Surrogate-model predictions

[surrogate r2SCAN+rVV10] Fe4N(111) deposited on SrHg(100): interfacial work of separation = 2.18 J/m²
[surrogate r2SCAN+rVV10] NbRh3(111) deposited on Ti2InN(0001): interfacial work of separation = 5.38 J/m²
[surrogate r2SCAN+rVV10] PdTe(0001) deposited on CuAl(001): interfacial work of separation = 2.89 J/m²
[surrogate r2SCAN+rVV10] NiSi2(110) deposited on BaH2(011) (remark: this method failed a lab check: work of separation): interfacial work of separation = 0.97 J/m²
[surrogate r2SCAN+rVV10] Cmcm Pd3S(110) on Fm-3m PbTe(110) (remark: this method failed a lab check: work of separation): interfacial work of separation = 1.77 J/m²
[surrogate r2SCAN+rVV10] I4/mmm TiAl3(101) on P63mc ZnO(10-10) (remark: this method failed a lab check: work of separation): interfacial work of separation = 2.12 J/m²
[surrogate r2SCAN+rVV10] TaSe3(001) deposited on tetragonal BaTiO3(110) (remark: this method failed a lab check: work of separation): interfacial work of separation = 0.63 J/m²
[surrogate r2SCAN+rVV10] Cu(111) deposited on TiSi2(021) (Cmcm): interfacial work of separation = 2.89 J/m²
[surrogate r2SCAN+rVV10] Fm-3m SrO(100) on P213 FeSi(110): interfacial work of separation = 1.07 J/m²
[surrogate r2SCAN+rVV10] YPt2(110) deposited on Ti2GaC(0001): interfacial work of separation = 4.37 J/m²
[surrogate r2SCAN+rVV10] Ta2Ni(110) deposited on Ta2Si(101): interfacial work of separation = 4.76 J/m²
[surrogate r2SCAN+rVV10] K(110) on AlF3(11−20) (rhombohedral trifluoride structure) (remark: this method failed a lab check: a work of adhesion's change between two substrates): interfacial work of separation = 0.58 J/m²